Learned estimates of DFT results for materials that may not exist.

formula & space group & system & functional & k$_{L}$ (no isotope scattering) [W/(m K)] \\
\hline
gallium antimonate (GaSbO$_{4}$) & I4$_{1}$md & at 300 K & ML-r²SCAN & 24.4 \\
SrMnCuF$_{6}$ & P4$_{2}$nm & at 300 K & ML-r²SCAN+U & 1.46 \\